| Compound | Symmetry | Functional | Work function Φ [eV] |
|---|---|---|---|
| (111)-oriented YZrFe$_{2}$GeB surface | Pmma | ML-r²SCAN | 3.66 |